These calculated values have been blurred a little, so none is exact.

Note on a pyrochlore-type La$_2$Zr$_2$O$_7$ (110)/trigonal BaMg$_2$P$_2$ (0001) stack: conduction offset (film less substrate) with approximate r2SCAN+rVV10 with HSE06 band edges is about 0.66 eV.
Within approximate r2SCAN+rVV10 with HSE06 band edges, the conduction offset (film less substrate) for P4/nmm WO3(001) on I-42m Cu2CdSnS4(001) comes to -1.80 eV.
This section concerns a monoclinic LuTaO$_4$ (11$\bar{1}$)/tetragonal Ca$_4$Sb$_2$O (001) stack, whose conduction offset (film less substrate) in approximate r2SCAN+rVV10 with HSE06 band edges is 0.11 eV.
In the approximate r2SCAN+rVV10 with HSE06 band edges description of Immm CsO(010) on P6322 BaAl2O4(0001), the conduction offset (film less substrate) is 0.4 eV.
The table lists the approximate r2SCAN+rVV10 with HSE06 band edges conduction offset (film less substrate) for a cubic SrZrO$_3$ (110)/antifluorite Na$_2$Te (110) stack as about 0.70 eV.
For P21/m ZrS3(001) on Fd-3m C(110), we find the approximate r2SCAN+rVV10 with HSE06 band edges conduction offset (film less substrate) to be -2.82 eV.
Approximate r2SCAN+rVV10 with HSE06 band edges puts the conduction offset (film less substrate) for Pnma GeS(100) on C2/m HgCdO2(100) at about 1.5 eV.
The conduction offset (film less substrate) obtained with approximate r2SCAN+rVV10 with HSE06 band edges for a monoclinic LuTaO$_4$ (11$\bar{1}$)/tetragonal Ca$_4$Sb$_2$O (001) stack is 0.05 eV.
Our approximate r2SCAN+rVV10 with HSE06 band edges estimate of the conduction offset (film less substrate) for a t-ZrO$_2$ (100)/cubic LaAlO$_3$ (110) stack is 1.36 eV.
Note that the approximate r2SCAN+rVV10 with HSE06 band edges conduction offset (film less substrate) for a rhombohedral B (10$\bar{1}$1)/cubic InAs (111)A stack is 1.62 eV.
In the case of an orthorhombic InS (101)/cubic CsF (110) stack, the conduction offset (film less substrate) from approximate r2SCAN+rVV10 with HSE06 band edges is about -1.9 eV.
As for a tetragonal ZnP$_2$ (001)/cubic ZrO$_2$ (110) stack, the conduction offset (film less substrate) with approximate r2SCAN+rVV10 with HSE06 band edges comes out at -0.18 eV.
